ML estimates for possibly hypothetical materials (not calculations):

K₆Fe₂O₅ (Cm); ML-r2SCAN+U; Debye temperature: 276 K